Estimates, from a fitted model

# ML-estimated static permittivity; ML-estimated thermal conductivity k [W/(cm K)]; ML-estimated Debye temperature [K]; ML-estimated bulk modulus [GPa]; ML-estimated fusion temperature [kelvin]
Ga₀.₉₅Tl₀.₀₅N is 11 0.36 589 194 2000
Ga₀.₂In₀.₈N is 12 0.30 420 139 1700
Ca₀.₅Cd₀.₅Cl₂ is 7.6 0.013 204 25.6 880
LiTlBr₂ is 23 0.0046 135 18.3 660
Rb₂CoAs₂O₇ is 6.8 0.018 292 42.7 1200
H₂CrO₄ is 5.8 0.027 302 21.0 470
NaSr4V3O12 is 12 0.018 403 71 1600
Li₂Ge₀.₀₄Si₁.₉₆O₅ is 5.4 0.043 676 73 1400